Learned estimates of DFT results for real and hypothetical materials

Within ML-r2SCAN+U, Ti<sub>3</sub>VS<sub>6</sub>O<sub>24</sub> (10-17) (space group R-3) is found to have an E<sub>surf</sub> of 0.68 J/m². Within ML-r2SCAN+U+rVV10, Rb<sub>6</sub>TiMn<sub>3</sub>Cu<sub>6</sub>Cl<sub>21</sub> (space group C2/m) is found to have an enthalpy of formation of -1.55 eV atom⁻¹. Within ML-r2SCAN+rVV10, BaLi<sub>2</sub>SnTe<sub>3</sub>S (space group P1) is found to have a hole effective mass m<sub>p</sub>* of 0.67 m_0. The (100) surface of LiYAu4 (space group F-43m) was studied in ML-r2SCAN meta-GGA, where its E<sub>surf</sub> equals 0.91 J/m². Mn<sub>4</sub>Ge<sub>3</sub>Te<sub>5</sub> (100) (space group P2<sub>1</sub>) was studied in ML-RPBE, where its DFT (RPBE) adsorption energy for H* equals 0.31 eV. Within ML-HSE06 hybrid DFT, Hf<sub>2</sub>Ag<sub>2</sub>PtC<sub>8</sub>S<sub>4</sub>F<sub>22</sub> (space group P31c) is found to have a predicted band gap of 2.91 eV. Within ML-r2SCAN+rVV10, Nd<sub>3</sub>Se<sub>2</sub>I<sub>5</sub> (space group Pnma) is found to have a compression modulus of 31.0 GPa. Within ML-r2SCAN+rVV10, non-crystalline Hf<sub>15.3</sub>Zr<sub>15</sub>Sr<sub>4.5</sub>O<sub>65.2</sub> (remark: a learned potential made the glass) is found to have a mass density of 7.03 g cm⁻³. Rb<sub>3</sub>KAu<sub>2</sub>Bi<sub>2</sub> (space group Pm) was studied in an ML model of an optimally tuned hybrid with spin-orbit coupling, where its predicted band gap equals 1.51 eV. Within ML-r2SCAN meta-GGA, Ga<sub>3</sub>CuMoSe<sub>8</sub> (space group P2<sub>1</sub>) is found to have an ε<sub>s</sub> of 11.4. Na<sub>2</sub>BaCeF<sub>8</sub> (001) (space group I-4m2) was studied in ML-r2SCAN meta-GGA, where its E<sub>surf</sub> equals 0.38 J/m². Np<sub>3</sub>GeP<sub>2</sub> (space group I4/mmm) was studied in ML-r2SCAN meta-GGA, where its shear modulus of elasticity equals 49 GPa. Within ML-HSE06 hybrid DFT, BaGaUO<sub>5</sub> (space group C2/c) is found to have a predicted band gap of 3.90 eV. Na3Co3Ni2As2O11 (space group P-1) was studied in ML-r2SCAN+U, where its compression modulus equals 115 GPa. Within ML-HSE06 hybrid DFT, a-Ta0.57Al0.43O2.07 (remark: a learned potential made the glass) is found to have a predicted bandgap with tail states of 4.82 eV. SrCu<sub>15</sub>AgSn<sub>12</sub>PRh (101) (space group P4/nmm) was studied in ML-DFT (PBEsol), where its workfunction equals 4.22 eV.